These calculated values have been blurred a little, so none is exact.

For S on O's site in monoclinic HfO2 (P21/c) (remark: the host may rearrange around S_O(+6); S_O(+6) may not be converged), the (6+/4+) CTL above the VBM at the approximate hybrid DFT (HSE06) level of theory is 1.00 eV.
Our approximate hybrid DFT (HSE06) estimate of the ΔE<sub>m</sub> for 3D migration for F interstitial migration in diamond-cubic germanium (Fd-3m, #227, q = -1) is about 0.43 eV.
What does approximate r2SCAN (VASP, relaxed, cells: 2) give for the ΔSBH for electrons of P_Si at the a-Ti<sub>0.33</sub>Si<sub>0.67</sub>/Si contact (plane 3, site 1, 4 Si neighbours, sample 2)? about -0.66 eV.
The approximate r2SCAN (Ansatz, unrelaxed) prediction for the ΔSBH for electrons of Ga for Si in plane 3 (site 3, with 4 Si as neighbours) at a contact of amorphous Ti0.50(Si,Ge)0.50 on Si0.5Ge0.5, wide sample 6 is 0.3 eV.
If you need the metastable (2+/1+) CTL above the VBM for a Te–vacancy defect pair (Te<sub>P</sub>–V<sub>P</sub>) in cubic gallium phosphide (remark: Te_P–v_P can rearrange into a lower defect), approximate DFT (r2SCAN) gives about 0.76 eV.
Approximate DFT (r2SCAN) predicts the minimum energy found with respect to the nearest pair for charge -2 and defect–defect distance 4.52 Å for a vacancy–vacancy defect pair (V<sub>O</sub>–V<sub>Ti</sub>) in rutile (titanium dioxide) (remark: sensitive to the host's soft mode) to be 0.96 eV.
In the case of In_Si at the a-Ti<sub>0.50</sub>Si<sub>0.50</sub>/Si contact (plane 4, site 1, 4 Si neighbours, sample 11), the ΔSBH for electrons from approximate r2SCAN (VASP, relaxed, k points: 4, spin orbit: False) is about 0.4 eV.
Evaluating the ideal work of separation (W<sub>sep</sub>) for a trigonal gallium arsenate (01-12)/monoclinic titanium trisulfide (001) junction with approximate r2SCAN+rVV10 gives about 0.02 J/m^2.
Using approximate hybrid DFT (HSE06), we find that the (0/1-) CTL below the CBM for a missing O atom in baddeleyite (zirconia) is about -0.63 eV.
The approximate DFT (r2SCAN) value of the ΔE<sub>m</sub> for 3D migration for In interstitial migration in zinc blende ZnTe (F-43m, #216, q = +3) (remark: In r2SCAN a form with the displaced host atom further from the guest, or the host further rearranged, lies up to 0.9 eV below the lowest compact form) is 1.08 eV.
